Estimated by a model fitted to DFT

## HfO$_2$ (Pca2$_1$), lutetium at the hafnium position adjacent to copper at the hafnium position (LuHf–CuHf)
surrogate HSE06 results
remark: shallow levels aren't counted
(0/−1) level relative to the valence band maximum: 0.96 eV